Rough figures, taken from calculations and perturbed at random.

The approximate HSE06 metastable (0/+) CTL below the CBM for the fluorine–phosphorus complex (F(N)–P(N)) in α-gallium(III) nitride is about 1.14 eV.
Next is the nitrogen–oxygen complex (Nᵢ–Oᵢ) in diamond cubic silicon, where approximate HSE06 puts the metastable (0/+) CTL below the CBM at about -0.20 eV.
For the niobium–nitrogen complex (Nb(Hf)–Nᵢ) in monoclinic hafnia (remark: Nb_Hf–N_i can rearrange into a lower defect), approximate HSE06 gives the metastable (-/0) CTL below the CBM as about 1.6 eV.
As for the carbon–fluorine complex (C(O)–F(O)) in hafnia (Pca2₁), the metastable (2+/3+) CTL below the CBM with approximate HSE06 comes out at 3.45 eV.
In the case of the barium–lanthanum complex (Ba(Hf)–La(Hf)) in m-hafnia (remark: the host may rearrange around Ba_Hf–La_Hf(-1)), the metastable (2-/-) CTL below the CBM from approximate HSE06 is 3.8 eV.
In the approximate HSE06 description of the chlorine–vacancy complex (Cl(S)–Va(Zn)) in cubic zinc sulphide (remark: the host may rearrange around Cl_S–v_Zn(+1)), the metastable (0/+) CTL below the CBM is about 2.4 eV.
Question: For the fluorine–silicon complex (F(O)–Si(Hf)) in hafnium orthosilicate (I4₁/amd) (remark: F_O–Si_Hf(-5) can rearrange into a lower defect; some electrons of F_O–Si_Hf(-5) may be the host's own; F_O–Si_Hf(-5) may not be converged), what is the metastable (5-/4-) CTL below the CBM in approximate HSE06? Answer: 0.68 eV.
Density functional theory with approximate HSE06 puts the metastable (2-/-) CTL below the CBM for the tellurium–vacancy complex (Te(Sb)–Va(Sb)) in zinc-blende gallium antimonide (remark: Te_Sb–v_Sb can rearrange into a lower defect) at 0.3 eV.
The predicted metastable (0/+) CTL below the CBM for an interstitial hydrogen atom (Hᵢ) in theta-aluminum oxide, using approximate HSE06, is 1.24 eV.
The approximate HSE06 functional places the metastable (+/2+) CTL below the CBM for the oxygen–oxygen complex (O(N)–O(N)) in wurtzite aluminum nitride (P6₃mc) at 1.1 eV.
For the carbon–carbon complex (C(As)–C(As)) in CuAu-I ordered In₀.₅Ga₀.₅As (P4̄m2, an ordered alloy), the approximate HSE06 metastable (+/2+) CTL below the CBM is about 0.58 eV.
For Ge on Y's site next to Ge on Y's site in cubic Y2O3 (Ia-3), the approximate HSE06 metastable (0/+) CTL below the CBM is 2.7 eV.
This section concerns the strontium–yttrium complex (Sr(Zr)–Y(Zr)) in monoclinic zirconium dioxide, whose metastable (3-/2-) CTL below the CBM in approximate HSE06 is about 4.56 eV.
If approximate HSE06 is used for the nitrogen–yttrium complex (N(O)–Y(Zr)) in monoclinic zirconium dioxide, the resulting metastable (-/0) CTL below the CBM is about 3.15 eV.
